Properties predicted by machine learning for materials that may not exist (not calculations).

ML-HSE predicts that Co on Cu's site in GdCuO3 [Pmn21] (remark: further charges may be stable) has a transition level above valence band (0/-1) of 1.7 eV.

ML-r2SCAN+rVV10 with HSE06 band edges predicts that interstitial H in Zn4TeS3 [Cc] (in the growth that favours it most) (remark: further charges may be stable) has a formation energy with Fermi level in mid gap of 2.0 eV.

ML-r²SCAN gives CrSi₃ on top of a-HfO₂, with 2 interfacial O atoms per nm² (remark: a learned potential made the glass) a unrelaxed work of separation of 2.5 J/m².

ML-GGA-PBEsol gives Rh₄Pd₃ [Immm, no. 71] a resistivity at 300 K of 12 μΩ cm.